CuPSe₂ (Pnma, #62) by ML-r2SCAN+rVV10 → shear sound velocity 2.0 km/s
CrFe₄Co₄Au₄ (C2/m, #12) by ML-r2SCAN meta-GGA → shear sound velocity 2.1 km/s
KZn(HSeO₃)₂Cl (P2/c, #13) by ML-r2SCAN meta-GGA → shear sound velocity 2.1 km/s
Ta₂FeRuGe₂ (Ibam, #72) by ML-r2SCAN meta-GGA → shear sound velocity 2.7 km/s